Machine-learning estimates, not calculations

hexagonal La2O3, diffusion of interstitial silver, +2 charge state | ML-r2SCAN meta-GGA | migration barrier 1.11 eV
zinc-blende BAs, diffusion of boron-site germanium via boron vacancies, +2 charge state | estimated r2SCAN meta-GGA | migration barrier 4.19 eV
rutile GeO2, diffusion of germanium-site calcium via germanium vacancies, -6 charge state | ML-r2SCAN meta-GGA | migration barrier 2.46 eV
rock-salt TaC, diffusion of tantalum-site molybdenum via tantalum vacancies | ML-predicted r2SCAN meta-GGA | migration barrier 5.09 eV